Estimates for ideal, clean interfaces

## Pm-3n trichromium silicide (110)/Cmc21 Ag2GeS3 (100) stack
ML-estimated r2SCAN+rVV10 results
remark: this method failed a lab check: work of separation
work of interfacial separation: 3.05 J m⁻²

## Fm-3m ytterbium (111)/Im-3m molybdenum (110) stack
ML-estimated r2SCAN+rVV10 results
work of interfacial separation: 2.81 J m⁻²

## P42/mnm magnesium antimonate (100)/P4/nmm lanthanum oxybromide (001) stack
ML-estimated r2SCAN+rVV10 results
work of interfacial separation: 0.26 J m⁻²

## Pnnm Pd2B (101)/Cmcm YGe (001) stack
ML-estimated r2SCAN+rVV10 results
work of interfacial separation: 2.49 J m⁻²

## Pm-3m TiRu (100)/I41/a barium molybdate (001) stack
ML-estimated r2SCAN+rVV10 results
remark: this method failed a lab check: work of separation
work of interfacial separation: 2.34 J m⁻²

## P4/mmm MnGa(001) on P63/mmc PtSn(10-10)
ML-estimated r2SCAN+rVV10 results
work of interfacial separation: 2.52 J m⁻²

## Fm-3m Ir(111) on P6322 Ni3N(10-11)
ML-estimated r2SCAN+rVV10 results
work of interfacial separation: 4.54 J m⁻²

## Pm-3m HoTl (110)/Cm AlGa3N4 (010) [wurtzite (11-20)] stack
ML-estimated r2SCAN+rVV10 results
remark: this method failed a lab check: work of separation
work of interfacial separation: 1.9 J m⁻²

## nickel (111) deposited on V-terminated trivanadium silicide (001) (A15 type)
ML-estimated r2SCAN+rVV10 results
remark: this method has passed no lab check, and failed one on pairs that react
work of separation (WoS): 4.31 J m⁻²

## P6222 niobium digermanide (10-10)/Pnma nickel monosilicide (011) stack
ML-estimated r2SCAN+rVV10 results
work of interfacial separation: 3.27 J m⁻²

## Fd-3m germanium (100)/Fm-3m rubidium sulfide (111) stack
ML-estimated r2SCAN+rVV10 results
work of interfacial separation: 0.47 J m⁻²

## P42/mnm iridium oxide (101)/Fm-3m cobalt (111) stack
ML-estimated r2SCAN+rVV10 results
work of interfacial separation: 3.31 J m⁻²